# A fitted model's guesses for known or invented materials (not first-principles results)

Calculations on a film of K(110) on YAlO3(100) with ML-r2SCAN+rVV10 with HSE06 band edges yield an n-type Schottky barrier of 2.21 eV.

With ML-r2SCAN+rVV10 with HSE06 band edges, we obtain for Ir(001) on Ta2O5(111) (B-type pentoxide structure) an n-type Schottky barrier of 1.56 eV.

With ML-r2SCAN+rVV10 with HSE06 band edges, we obtain for a film of Ti(0001) on BaO-ended BaZrO3(001) an n-type Schottky barrier of 0.43 eV.

Calculations on CoAl(110) on BaO-ended BaZrO3(001) (cubic perovskite structure) with ML-r2SCAN+rVV10 with HSE06 band edges yield an n-type Schottky barrier of 1.88 eV.

With ML-r2SCAN+rVV10 with HSE06 band edges, we obtain for a film of Cu(111) on baddeleyite-type ZrO2(111) an n-type Schottky barrier of 1.37 eV.

With ML-r2SCAN+rVV10 with HSE06 band edges, we obtain for Al(001) on Sc2O3(110) (bixbyite structure) an n-type Schottky barrier of 1.49 eV.

With ML-r2SCAN+rVV10 with HSE06 band edges, we obtain for a film of Mo(110) on AlN(11−20) an n-type Schottky barrier of 2.68 eV.

With ML-r2SCAN+rVV10 with HSE06 band edges, we obtain for a film of Ag(001) on Al-ended LiAlO2(101) an n-type Schottky barrier of 3.25 eV.

With ML-r2SCAN+rVV10 with HSE06 band edges, we obtain for CuPd(110) on MgO(110) (rock salt structure) an n-type Schottky barrier of 3.47 eV.

Calculations on Cu(001) on ZnTiO3(10−14) (ilmenite structure) with ML-r2SCAN+rVV10 with HSE06 band edges yield an n-type Schottky barrier of 1.30 eV.

With ML-r2SCAN+rVV10 with HSE06 band edges, we obtain for a film of Cr(110) on Si2N2O(110) an n-type Schottky barrier of 3.76 eV.

With ML-r2SCAN+rVV10 with HSE06 band edges, we obtain for a film of Ni(001) on SrF2(110) an n-type Schottky barrier of 3.69 eV.

With ML-r2SCAN+rVV10 with HSE06 band edges, we obtain for a film of In(101) on LaInO3(100) an n-type Schottky barrier of 1.23 eV.

With ML-r2SCAN+rVV10 with HSE06 band edges, we obtain for a film of Os(0001) on ZnAl2O4(001) an n-type Schottky barrier of 2.87 eV.

Calculations on a film of Cd(0001) on LiYF4(101) with ML-r2SCAN+rVV10 with HSE06 band edges yield an n-type Schottky barrier of 3.69 eV.

Calculations on a film of Bi(0001) on La-ended La2SiO5(010) with ML-r2SCAN+rVV10 with HSE06 band edges yield an n-type Schottky barrier of 2.87 eV.

Calculations on a film of CuAu(101) on BaO-ended BaSnO3(001) with ML-r2SCAN+rVV10 with HSE06 band edges yield an n-type Schottky barrier of 0.24 eV.

With ML-r2SCAN+rVV10 with HSE06 band edges, we obtain for a film of Cr(110) on ZnF2(110) an n-type Schottky barrier of 1.46 eV.

Calculations on Bi(0001) on Hf-ended SrHfO3(101) (orthorhombic perovskite structure) with ML-r2SCAN+rVV10 with HSE06 band edges yield an n-type Schottky barrier of 3.20 eV.

With ML-r2SCAN+rVV10 with HSE06 band edges, we obtain for Hf(0001) on MgO(001) (rock salt structure) an n-type Schottky barrier of 2.38 eV.

With ML-r2SCAN+rVV10 with HSE06 band edges, we obtain for a film of CuAu(101) on LaAlO3(11−20) an n-type Schottky barrier of 1.83 eV.

With ML-r2SCAN+rVV10 with HSE06 band edges, we obtain for Cd(0001) on B2O3(01−11) (trigonal boria structure) an n-type Schottky barrier of 2.60 eV.

Calculations on a film of Cr(110) on NaCl(001) with ML-r2SCAN+rVV10 with HSE06 band edges yield an n-type Schottky barrier of 1.93 eV.

With ML-r2SCAN+rVV10 with HSE06 band edges, we obtain for a film of Re(0001) on Si2N2O(010) an n-type Schottky barrier of 4.10 eV.

With ML-r2SCAN+rVV10 with HSE06 band edges, we obtain for a film of Sn(100) on ThO2(110) an n-type Schottky barrier of 2.66 eV.

With ML-r2SCAN+rVV10 with HSE06 band edges, we obtain for a film of Pt(001) on YF3(111) an n-type Schottky barrier of 5.18 eV.

With ML-r2SCAN+rVV10 with HSE06 band edges, we obtain for a film of Pt3Sn(111) on corundum-type Al2O3(11−20) an n-type Schottky barrier of 3.69 eV.

With ML-r2SCAN+rVV10 with HSE06 band edges, we obtain for a film of Pt3Sn(111) on BaF2(111) an n-type Schottky barrier of 4.02 eV.

With ML-r2SCAN+rVV10 with HSE06 band edges, we obtain for a film of CuPd(110) on SrHfO3(001) an n-type Schottky barrier of 2.55 eV.

Calculations on Zr(0001) on Y2Si2O7(111) (thortveitite structure) with ML-r2SCAN+rVV10 with HSE06 band edges yield an n-type Schottky barrier of 1.67 eV.

Calculations on a film of W(110) on Li3PO4(010) with ML-r2SCAN+rVV10 with HSE06 band edges yield an n-type Schottky barrier of 3.84 eV.

With ML-r2SCAN+rVV10 with HSE06 band edges, we obtain for a film of CoAl(110) on β-silicon nitride-type Si3N4(10−10) an n-type Schottky barrier of 3.51 eV.